Predictions of a model fitted to DFT for possibly hypothetical materials (not calculations):

[ML-r²SCAN+rVV10] ordered AgBr₀.₈Cl₀.₂ (#160): hole mass = 1.31 m_e
[ML-r2SCAN] V₆RhGe (210) (#200): work function = 4.28 eV